Values estimated by a neural network:

Task: estimate the ML-r2SCAN result for Zr₃Al₆CoCu₆Rh₂ (Cmmm).
Answer: predicted bandgap energy 0.0 eV

Q: What does ML-r2SCAN with hybrid band edges give for a-Nd₀.₉In₀.₁O₁.₅ on Si (remark: a learned potential made the glass; this method failed a lab check; 4f levels left out)?
A: The conduction band offset (CBO, Nd₀.₉In₀.₁O₁.₅ minus Si) is 1.4 eV.

Q: What does ML-r2SCAN give for a (11̄0)-oriented surface of MgBiSbTe₂Se₂ (P1̄)?
A: The ionisation energy is 5.2 eV.

Q: What does ML-HSE06+SOC give for a ZnₓCd₁₋ₓSe (x = 0.4375)/GaAs₁₋ₓSbₓ (x = 0.9375) heterostructure, strained to GaAs₀.₃₁₂₅Sb₀.₆₈₇₅ (001) (remark: this method failed a lab check)?
A: The conduction-band offset (GaAs₀.₀₆₂₅Sb₀.₉₃₇₅ minus Zn₀.₄₃₇₅Cd₀.₅₆₂₅Se) is 0.5 eV.

Q: What does ML-r2SCAN+rVV10 give for amorphous Si9Te91 (remark: a learned potential made the glass)?
A: The ΔE_f is 0.1 eV/atom.

Q: What does ML-r2SCAN+U give for Cs₂AgV₃F₁₂ (R3̄)?
A: The predicted bandgap energy is 1.5 eV.

Q: What does ML-PBEsol give for a (221)-oriented surface of Li₂TiSi₂ (P4/mbm)?
A: The surface energy γ is 1.1 J m⁻².

Task: estimate the ML-r2SCAN+rVV10 result for melt-quenched amorphous Zn₀.₈₄W₀.₁₆O₁.₃₂ (remark: a learned potential made the glass).
Answer: Young's modulus E 76 GPa

Q: What does ML-r2SCAN+U give for Ta3Co4SbO16 (P-1)?
A: The average electron effective mass is 8 m_e.

Q: What does ML-r2SCAN+rVV10 give for melt-quenched amorphous Ga₀.₀₈In₀.₀₈P₀.₄₆Se₀.₃₈ (remark: a learned potential made the glass)?
A: The Young's modulus E is 31 GPa.

Q: What does ML-r2SCAN give for Na₉Ga₃NiH₂₄Ru₃ (Pnma) (remark: without LO-TO splitting)?
A: The highest optical phonon frequency at Γ is 2121 cm-1.

Q: What does ML-r2SCAN with hybrid band edges give for a-PTaO₅ on GaN (remark: a learned potential made the glass; this method failed a lab check)?
A: The conduction band offset (CBO, PTaO₅ minus GaN) is 2.1 eV.

Task: estimate the ML-r2SCAN result for TmCu3I6 (P-4).
Answer: static ε_r 7

Q: What does an ML model of a dielectric-dependent hybrid+SOC give for a SrHfO₃/Sr₀.₅Pb₀.₅Sn₀.₇₅Ti₀.₂₅O₃ heterostructure, strained to SrTiO₃ (001) (remark: this method failed a lab check)?
A: The conduction-band offset (Sr₀.₅Pb₀.₅Sn₀.₇₅Ti₀.₂₅O₃ minus SrHfO₃) is -1.3 eV.

Q: What does ML-r2SCAN give for a (111)-oriented surface of ZnFe₄Co₂Ni₄ (F4̄3m)?
A: The surface energy γ is 2.3 J m⁻².

Task: estimate the ML-r2SCAN result for HfLu on amorphous ZrO2 (remark: a learned potential made the glass; this method failed a lab check).
Answer: EWF 3.6 eV

Task: estimate the ML-r2SCAN+rVV10 result for a (100)-oriented surface of Ga₂AlAs₃ (I4̄m2) (from the bulk band edges).
Answer: ionisation energy 5.3 eV

Task: estimate the ML-r2SCAN result for silver(I) sulfate (C2/c).
Answer: effective mass (holes) 2.5 m_e

Task: estimate the ML-r2SCAN result for Bi₃Ba on an a-ZrO₂ substrate (remark: a learned potential made the glass; this method failed a lab check).
Answer: EWF 3.7 eV

Task: estimate the ML-r2SCAN result for Sr₃Ga₂Ge₃O₁₂ (Ia3̄d).
Answer: shear modulus 75 GPa

Task: estimate the ML-HSE06+SOC result for Hg0.25Zn0.625Mg0.125Se/In0.0625Ga0.9375As on InP(001) (remark: this method failed a lab check).
Answer: valence-band offset (Hg₀.₂₅Zn₀.₆₂₅Mg₀.₁₂₅Se minus In₀.₀₆₂₅Ga₀.₉₃₇₅As) -0.8 eV

Task: estimate the ML-r2SCAN+rVV10 result for Pt(111) bonded to Pt₂Si(101) (ThH2 type) (remark: this method failed a lab check).
Answer: work of separation (WoS) 3.0 J m⁻²

Task: estimate the ML-r2SCAN result for a dilute Ta impurity in aluminium.
Answer: heat of solution ΔH_sol from the pure element -0.7 eV

Q: What does ML-r2SCAN+rVV10 give for the TaN(101̄0) [P6̄m2]/Er₂O₂Se(0001) interface (remark: this method failed a lab check)?
A: The work of interfacial separation is 1.3 J m⁻².

Q: What does ML-r2SCAN give for CuTl on an a-HfO₂ substrate (remark: a learned potential made the glass)?
A: The unrelaxed W_sep is 0.3 J m⁻².

Q: What does ML-r2SCAN give for Sr₃Li₁₆CaP₈ (R3̄m)?
A: The optical permittivity ε_opt is 6.6.

Q: What does ML-r2SCAN+U+rVV10 give for a (010)-oriented surface of ScGaHfO₅ (C2/c)?
A: The surface energy γ is 1.5 J m⁻².

Task: estimate the ML-r2SCAN+U+rVV10 result for K₂WBr₄Cl₂ (R3̄c).
Answer: effective mass (holes) 3.1 m_e

Q: What does ML-r2SCAN give for Rh₅Al (Cmmm)?
A: The formation energy from the elements is -0.3 eV/atom.

Task: estimate the ML-r2SCAN result for Nb₅Ga₃ (I4/mcm).
Answer: shear modulus 91 GPa

Q: What does ML-r2SCAN+rVV10 give for a bilayer of Zn₂Rh₂Se₅ (remark: this method failed a lab check)?
A: The interlayer separation energy is 0.41 J m⁻².

Q: What does ML-r2SCAN give for Mo₅O₂S₈ (Cmcm) (remark: without LO-TO splitting)?
A: The highest optical phonon frequency at Γ is 619 cm-1.